A fitted model's guesses for possibly hypothetical materials (not first-principles results):

At the ML-DFT (r2SCAN) level, the (211) facet of Ta2VRh in Fm-3m, cubic shows a work function Φ of 4.0 eV.